README: all listed values are machine-learned estimates of what the stated method would give and should not be cited as calculations or measurements. Some random noise has been added.

In ML-predicted r2SCAN+rVV10, the relaxed work of adhesion associated with Sn(100) bonded to fluorite-type CoSi2(110) with Cl at an areal density of 6.7 nm^-2 in between (remark: this method has passed no lab check, and failed one on pairs that react) is 0.5 J/m2.
Here the relaxed interfacial work of separation for the Ba(110)/MgSiN2(100) (β-NaFeO2 structure) interface after the addition of 1.0e15 atoms/cm² of O (remark: not checked against measurements) is given by ML-predicted r2SCAN as 0.54 J/m².
The ML-predicted r2SCAN relaxed work of adhesion for PtCoO2(11-20) (delafossite structure) covered first with 9.2 atoms of Mg per square nanometre and then with Pd(001) (remark: not checked against measurements) is about 2.3 J/m².
For the Al-on-Si substitution at an interface site in the RhSn (relaxed from COD 1538742)/Si(111) stack (remark: an idealized interface), ML-predicted r2SCAN gives the bulk-to-interface transfer energy (dopant energy at the best interface site minus that in the semiconductor) as -1.40 eV.
The relaxed work of separation (cost per unit area of detaching the film, with the impurity on the more favourable face) for W(110)/NbB(010) (CrB structure) with 3.6 C atoms per square nanometre between film and substrate (remark: this method has passed no lab check, and failed one on pairs that react), according to ML-predicted r2SCAN+rVV10, is 4.5 J/m².
The work of separation (relaxed, with the impurity staying on whichever surface gives the lower energy) that ML-predicted r2SCAN+rVV10 assigns to an interface holding H at 8.3 atoms per nm² between Ir(111) and Pt-ended PtCoO2(0001) (delafossite structure) (remark: this method has passed no lab check, and failed one on pairs that react) is 3.26 J/m2.
System: the nearest-neighbour configuration of a single Zr atom replacing Ge and one Ru atom in place of a host Si atom in SiGe (F-43m) (remark: all defects neutral); functional: ML-predicted HSE06; binding energy: 1.4 eV.
Evaluating the relaxed work of separation (impurity left on the energetically preferred surface) for the Ba(110)/rock salt-type TiN(110) interface with Cl impurities at 5.0e14 cm⁻² (remark: not checked against measurements) with ML-predicted r2SCAN gives about 1.5 J/m².
ML-predicted r2SCAN | Rh(111)/ZrO2(-111) (baddeleyite structure) with 1.4e15 atoms/cm² of Ti between film and substrate (remark: not checked against measurements) | relaxed interfacial work of separation | 2.5 J/m²
If you need the relaxed work of separation (impurity left on the energetically preferred surface) for TiN(001) on NiGe(210) (MnP structure) with N at 0.58 monolayer coverage where the two meet (remark: this method has passed no lab check, and failed one on pairs that react), ML-predicted r2SCAN+rVV10 gives 0.9 J/m2.
In the case of O at an interstitial site immediately neighbouring substitutional Br on the C site in SiC (F-43m), the binding energy (neutral pair relative to its separate neutral parts, positive if bound) from ML-predicted HSE06 is 1.8 eV.
Within the ML-predicted HSE06 approximation, the pair binding energy (energy of the isolated neutral defects minus that of the neutral pair) for a defect pair in zinc-blende ZnTe with the Cl interstitial next to an interstitial Mn atom takes the value 1.8 eV.
